# Properties predicted by machine learning for materials that may not exist

Al0.9375Ga0.0625P/GaAs0.0625P0.9375 heterostructure on GaP(001) | ML-HSE06 + SOC (remark: this method failed a lab check) | E_v(Al0.9375Ga0.0625P) - E_v(GaAs0.0625P0.9375) -0.6 eV
ZnSe/GaAs0.875Sb0.125 heterostructure on GaAs(001) | ML-HSE06 + SOC (remark: this method failed a lab check) | E_v(ZnSe) - E_v(GaAs0.875Sb0.125) -1.1 eV
GaAs0.0625P0.9375/In0.125Ga0.875P heterostructure on AlAs(001) | ML-HSE06 + SOC (remark: this method failed a lab check) | E_v(GaAs0.0625P0.9375) - E_v(In0.125Ga0.875P) 0.1 eV
In0.3125Al0.6875N/Al0.5625Ga0.4375N heterostructure on AlN(0001) | ML-HSE06 + SOC (remark: this method failed a lab check) | E_v(In0.3125Al0.6875N) - E_v(Al0.5625Ga0.4375N) 0.5 eV
In0.9375Al0.0625As/In0.4375Al0.5625Sb heterostructure on In0.375Ga0.625Sb(001) | ML-HSE06 + SOC (remark: this method failed a lab check) | E_v(In0.9375Al0.0625As) - E_v(In0.4375Al0.5625Sb) -0.2 eV
In0.0625Al0.9375As0.25Sb0.75/In0.25Ga0.75P on InP0.75Sb0.25(110) | ML-HSE06 + SOC (remark: this method failed a lab check) | E_v(In0.0625Al0.9375As0.25Sb0.75) - E_v(In0.25Ga0.75P) 0.2 eV
Al0.5Ga0.5Sb/In0.3125Al0.6875Sb on AlAs0.3125Sb0.6875(001) | ML-HSE06 + SOC (remark: this method failed a lab check) | E_v(Al0.5Ga0.5Sb) - E_v(In0.3125Al0.6875Sb) 0.0 eV
In0.125Al0.0625Ga0.8125As/In0.375Ga0.625As heterostructure on Al0.375Ga0.625As(001) | ML-HSE06 + SOC (remark: this method failed a lab check) | E_v(In0.125Al0.0625Ga0.8125As) - E_v(In0.375Ga0.625As) -0.1 eV
Si0.84375Ge0.15625/Si0.625Ge0.34375Sn0.03125 heterostructure on Si0.5Ge0.5(001) | ML-HSE06 + SOC (remark: this method failed a lab check) | E_v(Si0.84375Ge0.15625) - E_v(Si0.625Ge0.34375Sn0.03125) -0.1 eV
In0.25Al0.1875Ga0.5625N/Al0.5625Ga0.4375N heterostructure on GaN(0001) | ML-HSE06 + SOC (remark: this method failed a lab check) | E_v(In0.25Al0.1875Ga0.5625N) - E_v(Al0.5625Ga0.4375N) 0.5 eV
Ge0.9375Sn0.0625/In0.3125Al0.6875As0.25P0.75 heterostructure on GaAs0.3125P0.6875(001) | ML-HSE06 + SOC (remark: this method failed a lab check) | E_v(Ge0.9375Sn0.0625) - E_v(In0.3125Al0.6875As0.25P0.75) 1.5 eV
Al0.125Ga0.875Sb/In0.75Al0.25As heterostructure on InAs(001) | ML-HSE06 + SOC (remark: this method failed a lab check) | E_v(Al0.125Ga0.875Sb) - E_v(In0.75Al0.25As) 0.6 eV